Calculated results with some random noise added

{"compound": "4H-SiC", "system": "one C atom in place of a host Si atom immediately neighbouring a vacancy on the Si sublattice", "method": "approximate HSE06", "remark": "C_Si–v_Si(+1) can rearrange into a lower defect; C_Si–v_Si can rearrange into a lower defect", "ε(+1/0) referenced to the valence band edge [eV]": 0.41}
{"compound": "ZB InP", "system": "carbon atom occupying a phosphorus site next to oxygen in place of one phosphorus atom", "method": "approximate HSE06", "binding energy associated with C_P(-1) + O_P(+1) → C_P–O_P(0) [eV]": -0.1}
{"compound": "rutile GeO2", "system": "diffusing Si interstitials carrying total charge +4", "method": "approximate r2SCAN", "activation energy for migration (along [0 0 1]) [eV]": 1.21}
{"compound": "orthorhombic Si2N2O", "system": "nearest-neighbour pair of a single O vacancy and C at a site normally held by N", "method": "approximate HSE06", "fixed-charge binding energy for C_N(-1) + v_O(-1) → C_N–v_O(-2) [eV]": -0.2}
{"compound": "hexagonal La2O3", "system": "Al_La substitutional defect next to a vacancy on the O sublattice", "method": "approximate HSE06", "binding energy of the pair in charge state -1 [eV]": -0.57}
{"compound": "SnO", "space_group": "P4/nmm", "system": "interstitial Cu diffusion, tetragonal, charge +1", "method": "approximate r2SCAN", "migration barrier (within the (0 0 1) plane) [eV]": 0.48}
{"compound": "α-quartz SiO2", "system": "extra, interstitial Cu atom beside Ga replacing a Si atom", "method": "approximate HSE06", "binding energy (positive if they attract) (Ga_Si(-1) + Cu_i(+1) → Ga_Si–Cu_i(0)) [eV]": 1.57}
{"compound": "wurtzite ZnO", "space_group": "P63mc", "system": "N on the O site paired with a Si atom occupying a Zn site", "method": "approximate HSE06", "neutral complex dissociation energy [eV]": 2.92}
{"compound": "hafnon (HfSiO4)", "system": "N on the O site beside a F_O substitution", "method": "approximate HSE06", "remark": "F_O–N_O(+5) may not be converged; the host may rearrange around F_O–N_O(+5)", "transition level above valence band (+5/+3) [eV]": 0.66}
{"compound": "monoclinic HfO2", "system": "C-on-O substitution directly beside the Si_Hf substitutional defect", "method": "approximate HSE06", "ε(+2/-2) referenced to the valence band edge [eV]": 3.34}
{"compound": "wurtzite GaN", "system": "substitutional indium on the gallium sublattice next to a gallium interstitial", "method": "approximate HSE06", "location of ε(+3/+1) above the valence band edge [eV]": 2.04}
{"compound": "AlAs", "system": "+3 state of interstitial La, zinc-blende", "method": "approximate r2SCAN", "remark": "In r2SCAN a form with the displaced host atom further from the guest, or the host further rearranged, lies up to 0.2 eV below the lowest compact form", "migration enthalpy (in all three dimensions) [eV]": 0.39}
{"compound": "cubic BN", "system": "C at a site normally held by B adjacent to C on the B sublattice", "method": "approximate HSE06", "thermodynamic +1/0 level above the valence band [eV]": 3.85}
{"compound": "silicon", "system": "Ge substituting for Si next to In in place of one Si atom", "method": "approximate HSE06", "remark": "Ge_Si–In_Si(0) may not be converged", "ε(0/-1) measured down from the conduction band edge [eV]": 1.32}
{"compound": "GaP", "system": "Zr atom at an interstitial site carrying total charge +1, zinc-blende, unpaired electrons: 3", "method": "approximate HSE06", "remark": "If the spin changes on the way, to 1 unpaired electrons, the barrier in r2SCAN could be as low as 1.49 eV; If the spin changes on the way, to 1 unpaired electrons, the barrier in HSE06 could be as low as 1.59 eV", "migration barrier (in all three dimensions) [eV]": 2.42}
{"compound": "InGaZnO4", "space_group": "P2/m", "system": "F substituting for O with substitutional Li on the Zn site as its nearest neighbour, an ordered alloy", "method": "approximate HSE06", "binding energy (attraction positive) for F_O(+1) + Li_Zn(+1) → F_O–Li_Zn(+2) [eV]": 0.2}
{"compound": "α-Al2O3", "system": "fluorine in place of one oxygen atom paired with a fluorine atom occupying an oxygen site", "method": "approximate HSE06", "reaction energy gain for F_O(-1) + F_O(-1) → F_O–F_O(-2) [eV]": 1.12}
{"compound": "Hf0.5Zr0.5O2 in hafnia's polar orthorhombic form, with Hf and Zr in alternate (001) planes", "system": "magnesium on the hafnium site next to nitrogen on the oxygen site", "method": "approximate HSE06", "remark": "the host may rearrange around Mg_Hf–N_O(0)", "+2/0 thermodynamic level (from VBM) [eV]": 2.4}
{"compound": "fluorite CaF2", "system": "vacancy left by a missing F atom next to Y substituting for Ca", "method": "approximate HSE06", "remark": "at or just beyond a band edge in HSE06", "-1/-2 level relative to the VBM [eV]": 9.2}
{"compound": "beta-Ga2O3", "space_group": "C2/m", "system": "nearest-neighbor pair of Zn at a Ga site and Al replacing a Ga atom", "method": "approximate HSE06", "binding energy (positive if they attract) (Al_Ga(0) + Zn_Ga(+1) → Al_Ga–Zn_Ga(+1)) [eV]": -0.35}
{"compound": "zinc-blende GaAs", "system": "Zn-on-Ga substitution with O at a site normally held by As as its nearest neighbour", "method": "approximate HSE06", "remark": "the host may rearrange around O_As–Zn_Ga(-2); at or just beyond a band edge in HSE06", "ε(0/-2) above the valence band maximum [eV]": 1.6}
{"compound": "rhombohedral LiTaO3", "system": "Cl_O bound to a nearest-neighbour O vacancy in charge state +3", "method": "approximate r2SCAN", "remark": "The guest and the vacancy have formal charges of one sign, so they may repel, and be kept together only by the definition", "energy barrier for diffusion (excluding formation) (within the (0 0 1) plane) [eV]": 1.21}
{"compound": "WS2", "system": "P interstitial in charge state -1, bulk 2H", "method": "approximate HSE06", "migration barrier (within the (0 0 1) plane) [eV]": 2.68}
{"compound": "monoclinic ZrO2", "system": "N on O's site next to Nb on Zr's site", "method": "approximate HSE06", "fixed-charge binding energy for N_O(-1) + Nb_Zr(+1) → N_O–Nb_Zr(0) [eV]": 0.63}
{"compound": "diamond (C)", "system": "first-neighbour pair formed by the B_C substitutional defect and the P-on-C substitution", "method": "approximate HSE06", "binding energy (positive if they attract) (between neutral defects) [eV]": 6.07}
{"compound": "bulk 2H-MoS2", "system": "nitrogen atom occupying a sulfur site beside substitutional fluorine on the sulfur sublattice", "method": "approximate HSE06", "ε(0/-1) − E_V [eV]": 1.43}
{"compound": "ZrSiO4", "space_group": "I41/amd", "system": "+3 state of O-site F with an adjacent O vacancy, zircon-type", "method": "approximate HSE06", "remark": "The r2SCAN search in 324 sites also met a path whose top is at only about 2.3 eV", "migration barrier (in all three dimensions) [eV]": 2.58}
{"compound": "cubic In2O3", "system": "F substituting for O paired with an O vacancy", "method": "approximate HSE06", "transition level above valence band (+2/+1) [eV]": 2.08}
{"compound": "TiO2", "system": "Ge interstitial in charge state +4, anatase", "method": "approximate r2SCAN", "migration barrier (in all three dimensions) [eV]": 1.24}